Machine-learning estimates for known or invented materials (not first-principles results).

compound, theory, remark, effective work function [eV]
film of largely disordered AuHf on a-Al₂O₃, ML-r²SCAN, a learned potential made the glass; this method failed a lab check, 3.76
"film of Al₃Ir on a-Al₂O₃, with 7 O/nm² at the interface", ML-r²SCAN, a learned potential made the glass; this method failed a lab check, 3.62
crystalline NbTiC2 on amorphous ZrO2, ML-r²SCAN, a learned potential made the glass; this method failed a lab check, 4.07
Rh3Cu on amorphous SiO2, ML-r²SCAN, a learned potential made the glass; this method failed a lab check, 4.53
film of crystalline AlW on a-Al₂O₃, ML-r²SCAN, a learned potential made the glass; this method failed a lab check, 3.88
film of Rh₃V on a-ZrO₂, ML-r²SCAN, a learned potential made the glass; this method failed a lab check, 4.50
film of largely disordered MoRu on a-HfSiO₄, ML-r²SCAN, a learned potential made the glass; this method failed a lab check, 4.40
film of Sn₃W on a-Al₂O₃, ML-r²SCAN, a learned potential made the glass; this method failed a lab check, 4.34
"film of crystalline WAlN₂ on a-ZrO₂, with 4.5 O/nm² at the interface", ML-r²SCAN, a learned potential made the glass; this method failed a lab check, 4.10
"film of largely disordered Ba₃Ni on a-Al₂O₃, with 7 O/nm² at the interface", ML-r²SCAN, a learned potential made the glass; this method failed a lab check, 3.08
"film of crystalline NbZrN₂ on a-Al₂O₃, with 7 O/nm² at the interface", ML-r²SCAN, a learned potential made the glass; this method failed a lab check, 5.21
largely disordered TaPt on amorphous ZrO2, ML-r²SCAN, a learned potential made the glass; this method failed a lab check, 4.02